Machine-learning estimates for materials that may not exist (not calculations):

According to ML-r2SCAN+rVV10, Co(0001) deposited on BaO(001) (remark: this method failed a lab check) has a work of separation of 0.97 J m⁻².
At the ML-r2SCAN+rVV10 level, Tl(0001) deposited on LaOCl(001) (remark: this method failed a lab check) shows a work of separation of 0.29 J m⁻².
According to ML-r2SCAN+rVV10, NiAl(110) deposited on B-terminated Ta2B(001) (remark: this method failed a lab check) has a work of separation of 3.81 J m⁻².
According to ML-r2SCAN+rVV10, Sn(100) on ZnO(10−10) (wurtzite structure) (remark: this method failed a lab check) has a work of separation of 0.94 J m⁻².
At the ML-r2SCAN+rVV10 level, Pb(111) on PbO(001) (litharge structure) (remark: this method failed a lab check) shows a work of separation of 0.33 J m⁻².
At the ML-r2SCAN+rVV10 level, CuAu(101) deposited on β-silicon nitride-structured Si3N4(10−10) (remark: this method failed a lab check) shows a work of separation of 1.68 J m⁻².
According to ML-r2SCAN+rVV10, Pt(111) deposited on B-terminated HfB2(0001) (remark: this method failed a lab check) has a work of separation of 4.57 J m⁻².
According to ML-r2SCAN+rVV10, Pb(111) deposited on Mo-terminated Mo2B(001) (remark: this method failed a lab check) has a work of separation of 2.60 J m⁻².
According to ML-r2SCAN+rVV10, Bi(0001) on SnO2-ended BaSnO3(001) (cubic perovskite structure) (remark: this method failed a lab check) has a work of separation of 0.65 J m⁻².
According to ML-r2SCAN+rVV10, CuPd(110) on Si-ended RuSi(111) (caesium chloride structure) (remark: this method failed a lab check) has a work of separation of 3.35 J m⁻².
According to ML-r2SCAN+rVV10, CuAu(101) deposited on Pt2Si(100) (remark: this method failed a lab check) has a work of separation of 2.72 J m⁻².
According to ML-r2SCAN+rVV10, Ti(0001) deposited on Ti-terminated Ti3SiC2(0001) (remark: this method failed a lab check) has a work of separation of 4.51 J m⁻².
At the ML-r2SCAN+rVV10 level, RuAl(110) deposited on S-terminated Ti2SC(0001) (remark: this method failed a lab check) shows a work of separation of 2.44 J m⁻².
At the ML-r2SCAN+rVV10 level, Ni(001) deposited on CaF2(111) (remark: this method failed a lab check) shows a work of separation of 0.60 J m⁻².
According to ML-r2SCAN+rVV10, Ag(001) deposited on RhSi(001) (remark: this method failed a lab check) has a work of separation of 2.09 J m⁻².
According to ML-r2SCAN+rVV10, Al(111) deposited on MoB2(01−12) (remark: this method failed a lab check) has a work of separation of 3.09 J m⁻².
At the ML-r2SCAN+rVV10 level, Pd(001) deposited on BaO-terminated BaSnO3(001) (remark: this method failed a lab check) shows a work of separation of 0.99 J m⁻².
At the ML-r2SCAN+rVV10 level, In(101) deposited on Y2SiO5(−111) (remark: this method failed a lab check) shows a work of separation of 0.68 J m⁻².
According to ML-r2SCAN+rVV10, Pt(001) deposited on MoN(10−11) (remark: this method failed a lab check) has a work of separation of 4.01 J m⁻².
According to ML-r2SCAN+rVV10, Ru(0001) deposited on 4H-structured SiC(11−20) (remark: this method failed a lab check) has a work of separation of 3.60 J m⁻².
According to ML-r2SCAN+rVV10, Ga(010) deposited on CaF2(110) (remark: this method failed a lab check) has a work of separation of 0.37 J m⁻².
According to ML-r2SCAN+rVV10, Na(110) deposited on MgF2(110) (remark: this method failed a lab check) has a work of separation of 0.48 J m⁻².
At the ML-r2SCAN+rVV10 level, Be(0001) deposited on MoB(112) (remark: this method failed a lab check) shows a work of separation of 3.51 J m⁻².
At the ML-r2SCAN+rVV10 level, Al(111) deposited on B-terminated Ta2B(001) (remark: this method failed a lab check) shows a work of separation of 3.24 J m⁻².
At the ML-r2SCAN+rVV10 level, Pt(111) on VC(001) (rock salt structure) (remark: this method failed a lab check) shows a work of separation of 2.98 J m⁻².
According to ML-r2SCAN+rVV10, Al3Sc(111) on In2O3(0001) (corundum structure) (remark: this method failed a lab check) has a work of separation of 1.70 J m⁻².
At the ML-r2SCAN+rVV10 level, Bi(0001) deposited on Sr-terminated SrHfO3(101) (remark: this method failed a lab check) shows a work of separation of 0.38 J m⁻².
According to ML-r2SCAN+rVV10, Au(111) deposited on NbO(110) (remark: this method failed a lab check) has a work of separation of 2.65 J m⁻².
According to ML-r2SCAN+rVV10, Ce(001) on TaN-ended TaN(0001) (ε-TaN structure) (remark: this method failed a lab check) has a work of separation of 3.98 J m⁻².
At the ML-r2SCAN+rVV10 level, Ga(010) on SrF2(110) (fluorite structure) (remark: this method failed a lab check) shows a work of separation of 0.36 J m⁻².
According to ML-r2SCAN+rVV10, Ir(001) deposited on HfSiO4(100) (remark: this method failed a lab check) has a work of separation of 1.31 J m⁻².
At the ML-r2SCAN+rVV10 level, Ni(111) deposited on VSi-terminated V3Si(001) (remark: this method failed a lab check) shows a work of separation of 4.65 J m⁻².